Surrogate-model predictions

surrogate HSE06 predicts that an As–Nb defect pair ($\mathrm{As_{N}}$–$\mathrm{Nb_{Al}}$) in 2H-AlN (remark: shallow levels aren't counted) has an acceptor ionization energy (0/-1) of 5.12 eV.
ML-HSE06 gives a Se–W defect pair ($\mathrm{Se_{O}}$–$\mathrm{W_{Ga}}$) in monoclinic Ga$_{2}$O$_{3}$ (remark: shallow levels aren't counted) a (+3/+2) triple donor level above the valence band of 1.8 eV.
ML-predicted HSE06 gives a Sn–N defect pair ($\mathrm{Sn_{Hf}}$–$\mathrm{N_{i}}$) in baddeleyite-type HfO$_{2}$ (remark: shallow levels aren't counted) a (+1/-1) transition level above the valence band of 2.56 eV.
ML-predicted HSE06 gives an As–In defect pair ($\mathrm{As_{O}}$–$\mathrm{In_{Zr}}$) in monoclinic ZrO$_{2}$ (remark: shallow levels aren't counted) a (+1/0) donor level above the valence band of 2.53 eV.
ML-estimated HSE06 gives a Cu–O defect pair ($\mathrm{Cu_{i}}$–$\mathrm{O_{i}}$) in 4H-SiC (remark: shallow levels aren't counted) a (+1/-1) transition level above the valence band of 2.14 eV.
estimated HSE06 gives a Be–Cu defect pair ($\mathrm{Be_{Al}}$–$\mathrm{Cu_{Al}}$) in alpha-Al$_{2}$O$_{3}$ (remark: shallow levels aren't counted) an acceptor ionization energy (0/-1) of 1.36 eV.
ML-estimated HSE06 gives a Ba–Zr defect pair ($\mathrm{Ba_{Ge}}$–$\mathrm{Zr_{Ge}}$) in hexagonal GeO$_{2}$ (remark: shallow levels aren't counted) a (-1/-2) double acceptor level above the valence band of 3.01 eV.
ML-HSE06 predicts that an As–Fe defect pair ($\mathrm{As_{Mg}}$–$\mathrm{Fe_{Mg}}$) in rocksalt MgO (remark: shallow levels aren't counted) has a (-2/-3) triple acceptor level above the valence band of 6.49 eV.
estimated HSE06 gives Y on La's site next to interstitial Cu in hexagonal La2O3 (space group P-3m1) (remark: shallow levels aren't counted) a (+1/-1) transition level above the valence band of 4.53 eV.
estimated HSE06 gives a Fe–Fe defect pair ($\mathrm{Fe_{i}}$–$\mathrm{Fe_{i}}$) in diamond cubic Si (remark: shallow levels aren't counted) a (+2/+1) double donor level above the valence band of 0.39 eV.